ML estimates for possibly hypothetical materials

Formula, Space group, System, Functional, Remark, Result
MgRuSe4, #33, Mg-site vacancy, ML-r²SCAN+rVV10 with HSE06 band edges, further charges may be stable, (0/-) CTL above the VBM 0.2 eV
Ca3Pt2Au, #123, (112) facet, ML-DFT (r2SCAN), -, E_ads(O) from r2SCAN -0.9 eV
NbVTe4, #10, -, ML-r²SCAN+rVV10, -, predicted E_g 0.0 eV
K15Ta5Te12Se8, #62, Sb-for-Te substitution, ML-hybrid DFT (HSE06), further charges may be stable, (+/0) CTL above the VBM 0.4 eV
Ti2SnN, R3m, (11-20) surface, ML-DFT (r2SCAN), -, E_ads(H) from r2SCAN -0.7 eV
SrAuO2, #51, -, ML-DFT (r2SCAN), -, bulk modulus 95 GPa
amorphous Si/Hf-doped Ta2O5 (14 cation % Si and 9 cation % Hf), -, -, ML-r²SCAN+rVV10, a learned potential made the glass, formation energy per atom -3.1 eV/atom
P63/mcm Zr5Si3(10-10) on P6/mmm HfB2(11-20), -, -, ML-r²SCAN+rVV10, this method failed a lab check, interfacial work of separation 4.5 J m⁻²
B, #166, -, "ML-r²SCAN+rVV10, quasi-harmonic to first order", -, r²SCAN orientation-averaged coefficient of linear thermal expansion at room temperature 3 ×10⁻⁶ K⁻¹
CaAl4O7(100)/Sr2TiO4(001) interface, -, -, ML-r²SCAN+rVV10, this method failed a lab check, interfacial work of separation 1.3 J m⁻²
La4P3, #220, -, ML-r²SCAN+rVV10, -, shear modulus 35 GPa
Ca2Ge3O8, C2/m, "F on O's site, in the growth that favours it most", ML-r²SCAN with HSE06 band edges, further charges may be stable, defect formation energy with E_F halfway between the VBM and CBM 0.1 eV
GaAl5Sb6, P31m, "(10-11) surface, from the bulk band edges", ML-hybrid DFT (HSE06), -, E_vac − E_VBM 5.0 eV
Pt2Te3(0001)/La2Zr2O7(110) interface, -, -, ML-r²SCAN+rVV10, this method failed a lab check, interfacial work of separation 0.3 J m⁻²
C22H28Cl6O9, #160, "(10-11) facet, from the bulk band edges", ML-r²SCAN+rVV10, -, E_vac − E_VBM 6.3 eV
"a-SiO2/a-HfO2 interface with Be–P oxide interlayer (cation ratio 50:50, total cation dose 3.6×10¹⁴ cm⁻²)", -, -, ML-DFT (r2SCAN), a learned potential made the glass; this method failed a lab check; the HfO2 is largely crystalline, threshold voltage shift ΔV_th -0.13 V
Sc2NiGa2, #38, -, ML-hybrid DFT (HSE06), -, predicted E_g 0.0 eV
"cobalt-tantalum-boron glass (63 at.% Co, 6 at.% Ta and 31 at.% B)", -, -, ML-DFT (r2SCAN), a learned potential made the glass; the modulus is about 15% above a fully relaxed glass's, Young's modulus (Y) 214 GPa
Cd0.9375Hg0.0625S/GaSb0.9375As0.0625 interface grown on InAs(001), -, -, ML-HSE06 with spin–orbit coupling, this method failed a lab check, valence band offset (Hg0.0625Cd0.9375S relative to GaAs0.0625Sb0.9375) -1.7 eV
Sr(OH)Cl, Pnma, "(120) surface, from the bulk band edges", ML-hybrid DFT (HSE06), -, E_vac − E_VBM 7.6 eV
PrAl2F9, P-3m1, -, ML-r²SCAN+U, -, conduction-band effective mass 4 m₀
K4NbS5, I4, -, ML-DFT (r2SCAN), -, hole effective mass 7 m₀
amorphous Si88Hf12 oxide, -, -, ML-r²SCAN+rVV10, a learned potential made the glass, mass density ρ_m 2.9 g/cm3
Cu3Ru deposited on a-HfSiO4, -, -, ML-DFT (r2SCAN), a learned potential made the glass; this method failed a lab check, effective workfunction Φ_eff 4.3 eV